Machine-learning estimates for known or invented materials.

Co2CaO4 (P63), Co_Ca center
functional: ML-DD-RSH-CAM
remark: further charges may be stable
acceptor level (0/-1) above Ev: 3.5 eV

SrVF6 (P-1)
functional: ML-r2SCAN+U
remark: without LO-TO splitting
highest-frequency Γ mode without LO–TO splitting: 643 cm-1

Mn3Ga2Ge (C2/m), neutral Mn vacancy, Mn-rich
functional: ML-r2SCAN meta-GGA
defect formation energy: 0.7 eV

Si9As32Se59 glass
functional: ML-HSE06 hybrid DFT
remark: a learned potential made the glass
estimated energy gap excluding band tails: 2.4 eV

CdGeAsP (Cc), H_i center
functional: ML-HSE06 hybrid DFT
remark: further charges may be stable
donor level (+1/0) above Ev: 1.0 eV

Cs3TiO4·3H2O (R3)
functional: ML-r2SCAN meta-GGA
static dielectric constant κ: 9

crystalline HfWC2 on amorphous HfO2 with 2 O/nm² between them
functional: ML-r2SCAN meta-GGA
remark: a learned potential made the glass
unrelaxed work of separation: 3.8 J/m²

cubic LaPb3 (111)/cubic Li2O (111)
functional: ML-r2SCAN+rVV10 with HSE06 band edges
remark: this method failed a lab check
ΦBn: 3.9 eV

PbGe11S24 (R-3)
functional: ML-HSE06+D3
estimated bandgap energy: 1.8 eV

NiCdAu2S4 (110) (Pmc21)
functional: ML-r2SCAN meta-GGA
VBM depth below vacuum: 5.5 eV

ScTaPt4 (C2/m)
functional: ML-r2SCAN meta-GGA
bulk elastic modulus: 220 GPa

MgSrBaSbP (Cmc21), at 300 kelvin
functional: ML-r2SCAN+rVV10
lattice contribution to thermal conductivity in the isotopically pure limit: 2.5 W/m·K

Ba26TmO26N (Fm-3m)
functional: ML-r2SCAN and HSE06
ε_inf: 3.7

InCu2Lu2 (310) (P4/mbm)
functional: ML-r2SCAN+rVV10
electron work function: 3.8 eV

cubic RuSe2 (100)/tetragonal PdS (100) heterostructure
functional: ML-r2SCAN+rVV10 with HSE06 band edges
hole barrier from RuSe2 into PdS: -0.2 eV

Co11Cu7O24 (P1), Va_Co^{0} center, Co-rich regime
functional: ML-r2SCAN+U
defect formation energy: 3.9 eV